Properties predicted by machine learning for known or invented materials.

compound	space group	case	functional	remark	result
PtZr2Si(100) surface	P2_1/m	-	ML-DFT-r2SCAN	-	work function φ 3.55 eV
Zn	P63/mmc	dilute Cr solute	ML-DFT-r2SCAN	-	enthalpy of solution from the pure element 0.49 eV
CrAlTi4Ra2O13	P2_1	-	ML-r2SCAN+U	-	effective mass (holes) 23.8 m0
Nb(110) on a Ga2O3(0001) (corundum type) substrate	-	-	ML-r2SCAN+rVV10	this method failed a lab check	ideal work of separation 2.16 J m-2
AuYSrTe2S(130) surface	Cmcm	from the bulk band edges	ML-DFT-HSE06	-	E_vac − E_VBM 4.50 eV
Sr5Si2N6	C2/m	aluminum substitutional on silicon (AlSi)	ML-DFT-HSE06	further charges may be stable	acceptor level (0/-1) above Ev 0.48 eV
Bi2O2Se	I4/mmm	vacancy-mediated oxygen self-diffusion, ion charge: -2, path: the easiest	ML-r2SCAN on a learned potential's paths	-	activation barrier for hopping 0.34 eV
K(110) on an In2O3(110) (bixbyite type) substrate	-	-	ML-r2SCAN+rVV10	this method failed a lab check	ideal work of separation 1.26 J m-2
Al2V3O6	Fddd	neutral O vacancy, O-rich	ML-DFT-r2SCAN	-	E_form 6.07 eV
glassy 62.1SnO2-31In2O3-6.9Ga2O3 (mol%)	-	-	ML-r2SCAN+rVV10	a learned potential made the glass	density ρ 6.63 g/cm3
CdMg4Te5	P3m1	temperature: 300	ML-r2SCAN+rVV10	-	average lattice thermal conductivity κL at 300 K without isotope scattering (Boltzmann transport equation, r2SCAN) 6.0 W/m·K
glassy 90.1SiO2-5.5Li2O-4.4Na2O (mol%)	-	-	ML-r2SCAN with HSE06's shift	a learned potential made the glass; this method failed a lab check	predicted band gap energy by the Tauc method 7.12 eV
GaTa4C3	P6_3/mmc	-	ML-DFT-PBEsol	-	modulus of elasticity in shear 162 GPa
InAsP (P content 12.5%)/In0.375Al0.625As0.25Sb0.75 heterojunction, strained to GaSb (110)	-	-	ML-HSE06+SOC	this method failed a lab check	VBM of the first layer relative to the second layer -0.35 eV
TaNd2LiO6	P2_1/c	-	ML-DFT-r2SCAN	-	modulus of elasticity in shear 61 GPa
Ag2Ca8Sr(101) surface	C2/m	-	ML-DFT-r2SCAN	-	surface energy 0.49 J m-2